According to ML-r2SCAN+rVV10 with HSE06 band edges, the point defect La_Ba in Ba3 Ge1 O1 (Pnma, #62) (in the growth regime where the defect forms most readily) (remark: further charges may be stable) has a formation energy with the Fermi level at midgap of 0.0 eV.
At the ML-r2SCAN with HSE06 band edges level, the point defect Ca_Mg in Ca1 Mg3 N4 Ti1 (I41/a, #88) (in the growth regime where the defect forms most readily) (remark: further charges may be stable) shows a formation energy with the Fermi level at midgap of 0.7 eV.
At the ML-r2SCAN with HSE06 band edges level, K on Ba's site in Ba2SrO3 (Immm) (in the growth that favours it most) (remark: further charges may be stable) shows a formation energy with the Fermi level at midgap of -0.8 eV.
At the ML-r2SCAN+rVV10 with HSE06 band edges level, the point defect F_S in Ge4 S1 Se3 (P-1, #2) (in the growth regime where the defect forms most readily) (remark: further charges may be stable) shows a formation energy with the Fermi level at midgap of 1.3 eV.
At the ML-r2SCAN with HSE06 band edges level, a vanadium-for-strontium substitution in Au2 O8 Ra1 Sr4 (I4/mmm, #139) (in the growth regime where the defect forms most readily) (remark: further charges may be stable) shows a formation energy with the Fermi level at midgap of 5.7 eV.
According to ML-r2SCAN+rVV10 with HSE06 band edges, the point defect O_Te in As1 Si1 Te3 (R-3, #148) (in the growth regime where the defect forms most readily) (remark: further charges may be stable) has a formation energy with the Fermi level at midgap of 2.2 eV.
According to ML-r2SCAN+rVV10 with HSE06 band edges, the point defect Zr_Sc in In1 Sc1 Se2 (R3m, #160) (in the growth regime where the defect forms most readily) (remark: further charges may be stable) has a formation energy with the Fermi level at midgap of 0.3 eV.
At the ML-r2SCAN with HSE06 band edges level, the point defect Al_Zn in F8 In2 Zn1 (P21/c, #14) (in the growth regime where the defect forms most readily) (remark: further charges may be stable) shows a formation energy with the Fermi level at midgap of -1.4 eV.
According to ML-r2SCAN+rVV10 with HSE06 band edges, interstitial Fe in Ag2HgGeSe4 (Pmn21) (in the growth that favours it most) (remark: further charges may be stable) has a formation energy with the Fermi level at midgap of 1.2 eV.
According to ML-r2SCAN with HSE06 band edges, Ga vacancy in SrGaAlS4 (P4/nbm) (in the growth that favours it most) (remark: further charges may be stable) has a formation energy with the Fermi level at midgap of 2.6 eV.
At the ML-r2SCAN with HSE06 band edges level, the point defect B_i in Fe6 Ge7 Mg3 S14 Se6 (P-1, #2) (in the growth regime where the defect forms most readily) (remark: further charges may be stable) shows a formation energy with the Fermi level at midgap of 2.5 eV.
According to ML-r2SCAN+rVV10 with HSE06 band edges, the point defect Te_P in Ba3 P4 Sn2 (P21/c, #14) (in the growth regime where the defect forms most readily) (remark: further charges may be stable) has a formation energy with the Fermi level at midgap of 0.7 eV.
At the ML-r2SCAN with HSE06 band edges level, the point defect Si_B in Al3 B4 O12 Y1 (R32, #155) (in the growth regime where the defect forms most readily) (remark: further charges may be stable) shows a formation energy with the Fermi level at midgap of 1.6 eV.
At the ML-r2SCAN with HSE06 band edges level, the point defect N_O in double perovskite Ba2InSbO6 (in the growth regime where the defect forms most readily) (remark: further charges may be stable) shows a formation energy with the Fermi level at midgap of 3.1 eV.
According to ML-r2SCAN with HSE06 band edges, the point defect Cl_O in Ag1 In1 O2 (P-3m1, #164) (in the growth regime where the defect forms most readily) (remark: further charges may be stable) has a formation energy with the Fermi level at midgap of 1.7 eV.
At the ML-r2SCAN with HSE06 band edges level, Si on P's site in BeGeP2 (I-42d) (in the growth that favours it most) (remark: further charges may be stable) shows a formation energy with the Fermi level at midgap of 1.5 eV.
At the ML model of the study of a defect (r2SCAN, against HSE06's band edges, with one trapped carrier's self-interaction removed) level, the point defect Si_V in O7 V2 Zn2 (C2/m, #12) (remark: further charges may be stable) shows a defect formation energy (DFE) with EF at the center of the band gap, under defect-favoring growth conditions of 1.0 eV.
At the ML-r2SCAN with HSE06 band edges level, the point defect Sr_Ag in Ag1 In1 S4 Zn2 (I-42m, #121) (in the growth regime where the defect forms most readily) (remark: further charges may be stable) shows a formation energy with the Fermi level at midgap of 1.4 eV.
According to ML-r2SCAN+rVV10 with HSE06 band edges, the point defect Mo_Zr in S10 Si2 Zr3 (P-43m, #215) (in the growth regime where the defect forms most readily) (remark: further charges may be stable) has a formation energy with the Fermi level at midgap of 1.0 eV.
At the ML-r2SCAN+rVV10 with HSE06 band edges level, Co on Mg's site in MgCd2Se2Te (Cmc21) (in the growth that favours it most) (remark: further charges may be stable) shows a formation energy with the Fermi level at midgap of 0.3 eV.
According to ML-r2SCAN with HSE06 band edges, Hg vacancy in MgHgGe2P4 (I-4) (in the growth that favours it most) (remark: further charges may be stable) has a formation energy with the Fermi level at midgap of 1.7 eV.
At the ML model of the study of a defect (r2SCAN, against HSE06's band edges) level, the point defect Si_Ga in Ca11 Ga14 O32 (C2, #5) (remark: further charges may be stable) shows a defect formation energy (DFE) with EF at the center of the band gap, under defect-favoring growth conditions of -1.0 eV.
According to ML-r2SCAN with HSE06 band edges, the point defect V_O in Ba3 Cr1 O9 Ta2 (C2/m, #12) (in the growth regime where the defect forms most readily) (remark: further charges may be stable) has a formation energy with the Fermi level at midgap of 1.6 eV.
At the ML model of the study of a defect (r2SCAN+rVV10, against HSE06's band edges) level, the point defect Ag_i in Ga1 Te1 (C2/m, #12) (remark: further charges may be stable) shows a defect formation energy (DFE) with EF at the center of the band gap, under defect-favoring growth conditions of 1.2 eV.
At the ML model of the study of a defect (r2SCAN, against HSE06's band edges) level, the point defect Cu_i in C1 N2 Zn1 (I-42d, #122) (remark: further charges may be stable) shows a defect formation energy (DFE) with EF at the center of the band gap, under defect-favoring growth conditions of 2.4 eV.
At the ML-r2SCAN with HSE06 band edges level, the point defect H_i in Ga2 O3 (Pbcn, #60) (in the growth regime where the defect forms most readily) (remark: further charges may be stable) shows a formation energy with the Fermi level at midgap of 0.5 eV.
At the ML model of the study of a defect (r2SCAN, against HSE06's band edges) level, the point defect Br_Te in Ba1 Ca1 Te2 (P-3m1, #164) (remark: further charges may be stable) shows a defect formation energy (DFE) with EF at the center of the band gap, under defect-favoring growth conditions of -0.8 eV.
At the ML-r2SCAN+rVV10 with HSE06 band edges level, the point defect H_i in Ag2 Al2 Se3 Te1 (C2, #5) (in the growth regime where the defect forms most readily) (remark: further charges may be stable) shows a formation energy with the Fermi level at midgap of 1.7 eV.
At the ML-r2SCAN with HSE06 band edges level, the point defect V_O in C5H7N3O4 (P-1, #2) (in the growth regime where the defect forms most readily) (remark: further charges may be stable) shows a formation energy with the Fermi level at midgap of 0.6 eV.
At the ML-r2SCAN with HSE06 band edges level, the point defect Al_Ga in Ag3 Al2 Bi2 Ga1 Se9 (P2, #3) (in the growth regime where the defect forms most readily) (remark: further charges may be stable) shows a formation energy with the Fermi level at midgap of 0.0 eV.
According to an ML model of the study of a defect (r2SCAN, against HSE06's band edges), La on Sr's site in Sr3SnTe4 (R-3m) (remark: further charges may be stable) has a defect formation energy (DFE) with EF at the center of the band gap, under defect-favoring growth conditions of 0.1 eV.
At the ML-r2SCAN with HSE06 band edges level, the point defect Cu_Li in Li2 O1 (Fm-3m, #225) (in the growth regime where the defect forms most readily) (remark: further charges may be stable) shows a formation energy with the Fermi level at midgap of 1.2 eV.